Estimated by a model fitted to DFT

{"compound": "Pd(111) [Fm3̄m]/TaAs(001) [I4₁md]", "method": "surrogate r²SCAN+rVV10", "work of separation W_sep [J/m²]": 5.42}
{"compound": "Pm-3m HfRu(110) on Pbcn Mo2C(010)", "method": "surrogate r²SCAN+rVV10", "work of separation W_sep [J/m²]": 4.45}